Neural-network predictions.

Ca4PtRhRu2Sn8 (Amm2, no. 38) | ML-DFT-r2SCAN | log moment slope with log volume: 3.3
Ba3CoO9Sb2 (C2/c, no. 15) | ML-r²SCAN+U | log moment slope with log volume: 0.0
Ge4La2Ni3Rh (P42/mmc, no. 131) | ML-DFT-r2SCAN | log moment slope with log volume: 2.4
Al8CeGa4 (I4/mmm, no. 139) | ML-DFT-r2SCAN | log moment slope with log volume: 1.5
Cr6Mn2Pd6Ti9V (P4mm, no. 99) | ML-DFT-r2SCAN | log moment slope with log volume: 3.4
CdCr2Se4 (Fd-3m, no. 227) | ML-DFT-r2SCAN | log moment slope with log volume: 0.5
Ir3Mn22Nb14Ni7 (Immm, no. 71) | ML-DFT-r2SCAN | log moment slope with log volume: 1.3
La12Mn3Sc (P4/mmm, no. 123) | ML-DFT-r2SCAN | log moment slope with log volume: 0.8
HfRhRuZn (Pmmm, no. 47) | ML-DFT-r2SCAN | log moment slope with log volume: 5.1
RbCuVO4 (Cmce) | ML-DFT-r2SCAN | log moment slope with log volume: 0.0
Zr4Al4ZnFe6Ni (P4/mmm) | ML-DFT-r2SCAN | log moment slope with log volume: 1.9
Ba7Ir6O19 (C2/m, no. 12) | ML-DFT-r2SCAN | log moment slope with log volume: 1.1
CuNb2Ni2O8 (C2/c, no. 15) | ML-DFT-r2SCAN | log moment slope with log volume: 0.1
B2GdZn3 (C2/c, no. 15) | ML-DFT-r2SCAN | log moment slope with log volume: 0.0
CrGa2O4 (I41md, no. 109) | ML-r²SCAN+U | log moment slope with log volume: 0.1
C2Ce2Cl (C2/c, no. 15) | ML-DFT-r2SCAN | log moment slope with log volume: 0.8